Hf in P6_3/mmc, dilute-limit Ba incorporation; ML-r²SCAN; heat of solution ΔH_sol from the pure element 3.07 eV